Machine-learning estimates, not calculations

ZrPtGe(001) (Pnma) deposited on CaAg(001) (Cmcm); estimated r2SCAN+rVV10; W_sep 2.26 J/m²
SiO2(110) (I-42d) deposited on CaMoO4(112) (I41/a); estimated r2SCAN+rVV10; W_sep 1.71 J/m²
ThIr5(0001) (P6/mmm) deposited on Ta2Si(112) (I4/mcm); estimated r2SCAN+rVV10; W_sep 6.63 J/m²
LiPd(0001) (P-6m2) deposited on Cu(111) (Fm-3m); estimated r2SCAN+rVV10; W_sep 3.03 J/m²
Ti8C5(01-12) (R-3m) deposited on ZnSe2(100) (Pa-3); estimated r2SCAN+rVV10 (remark: this method failed a lab check: work of separation); W_sep 3.37 J/m²
Ti2GaC(0001) (P63/mmc) deposited on Cs2TeBr6(100) (Fm-3m); estimated r2SCAN+rVV10 (remark: this method failed a lab check: work of separation); W_sep 0.71 J/m²
Cmcm TaB(001) on Fm-3m LaBi(100); estimated r2SCAN+rVV10; W_sep 1.73 J/m²
Fm-3m LaSb(100) on P4/nmm LaOBr(001); estimated r2SCAN+rVV10 (remark: this method failed a lab check: work of separation); W_sep 0.23 J/m²
NaCl(100) (Fm-3m) deposited on BaTiO3(010) (Amm2); estimated r2SCAN+rVV10; W_sep 0.53 J/m²
CdSe(10-10) (P63mc) deposited on Na2PtO2(001) (Immm); estimated r2SCAN+rVV10; W_sep 0.46 J/m²
Ba(110) on WO3(010) (monoclinic tungsten trioxide structure); estimated r2SCAN+rVV10 (remark: this method failed a lab check: a work of adhesion's change between two substrates); W_sep 2.67 J/m²
Pnma Sb2S3(101) on Fm-3m KH(100); estimated r2SCAN+rVV10; W_sep 0.38 J/m²
Pbam Ru5Si3(010) on Immm Sr2PdO3(001); estimated r2SCAN+rVV10 (remark: this method failed a lab check: work of separation); W_sep 1.82 J/m²
R-3m Ti5Al2C3(0001) on P63/mmc Ru(0001); estimated r2SCAN+rVV10; W_sep 5.45 J/m²
Fd-3m SrPd2(111) on P63/mmc Ta3AlC2(0001); estimated r2SCAN+rVV10; W_sep 2.73 J/m²
Ba2BiSbO6(0001) (R-3) deposited on ZrO2(101) (P42/nmc); estimated r2SCAN+rVV10; W_sep 0.74 J/m²
Fm-3m NbN(100) on P4/nmm SrHBr(001); estimated r2SCAN+rVV10 (remark: this method failed a lab check: work of separation); W_sep 0.52 J/m²
YSe(100) (Fm-3m) deposited on Ru(0001) (P63/mmc); estimated r2SCAN+rVV10; W_sep 2.24 J/m²
Nb2AlC(0001) (P63/mmc) deposited on LaRh2(111) (Fd-3m); estimated r2SCAN+rVV10; W_sep 3.37 J/m²
La(001)/Ta3N5(110) (pseudobrookite type) interface; estimated r2SCAN+rVV10 (remark: this method failed its lab check); W_sep 2.14 J/m²
NbN(100) (Fm-3m) deposited on TaAs2(20-1) (C2/m); estimated r2SCAN+rVV10; W_sep 1.57 J/m²
RbLuO2(0001) (R-3m) deposited on Ge(111) (Fd-3m); estimated r2SCAN+rVV10; W_sep 0.42 J/m²
ZrAl3(001) (I4/mmm) deposited on MgSe2(100) (Pa-3); estimated r2SCAN+rVV10 (remark: this method failed a lab check: work of separation); W_sep 1.81 J/m²
I4/mmm TiAl3(112) on Fm-3m VN(100); estimated r2SCAN+rVV10; W_sep 1.98 J/m²
Os(0001)/LaInO3(100) (orthorhombic perovskite type) interface; estimated r2SCAN+rVV10 (remark: this method failed a lab check: a work of adhesion's change between two substrates); W_sep 2.03 J/m²
AlB2(0001) (P6/mmm) deposited on HfRu(111) (Pm-3m); estimated r2SCAN+rVV10; W_sep 4.71 J/m²
NbN(10-11) (P-6m2) deposited on Sb(0001) (R-3m); estimated r2SCAN+rVV10; W_sep 1.82 J/m²
Fd-3m HfMo2(110) on Fm-3m SnTe(100); estimated r2SCAN+rVV10 (remark: this method failed a lab check: work of separation); W_sep 3.16 J/m²
TaRu(110) (P4/mmm) deposited on SmRh(111) (Pm-3m); estimated r2SCAN+rVV10; W_sep 3.86 J/m²
Ir(001)/KCl(110) (rock salt type) interface; estimated r2SCAN+rVV10 (remark: this method failed a lab check: a work of adhesion's change between two substrates); W_sep 0.65 J/m²
P63/mmc Ru(0001) on Pbcn Rh2O3(010); estimated r2SCAN+rVV10 (remark: this method failed a lab check: work of separation); W_sep 3.65 J/m²
HfMo2(110) (Fd-3m) deposited on LaCuO3(10-14) (R-3c); estimated r2SCAN+rVV10; W_sep 5.92 J/m²